Compound, Symmetry, System, Functional, E_surf [J m-2]
La4Y2Cd3Se12, C2, (10-1) surface, ML-r²SCAN+rVV10, 0.71